{"formula": "C10H24ClAlN2O2", "sg": "P-1", "xc": "ML-r2SCAN+rVV10", "formation energy [eV/atom]": -0.4}
{"formula": "OsAs₂(010) on a CaO(100) substrate", "xc": "ML-r2SCAN+rVV10 with HSE06 band edges", "valence offset (film less substrate) [eV]": 0.1}